Machine-learning estimates for materials that may not exist (not simulated directly):

monoclinic Cs2Rb4MgSnBi4 (Cm) was studied in ML-r²SCAN+rVV10, where its electron mass (along c) equals 0.172 m_e.
Within ML-DFT (r2SCAN), FrCr(SeO4)2 (P-3) is found to have an electron mass (along c) of 13.0 m_e.